Estimates for ideal, clean interfaces

Within ML-estimated r2SCAN+rVV10, a TiB(001)/body-centered cubic W(100) junction is found to have a work of separation of 7.29 J/m².
Within ML-estimated r2SCAN+rVV10, a NaCl(100)/MnSe(100) junction is found to have a work of separation of 0.68 J/m².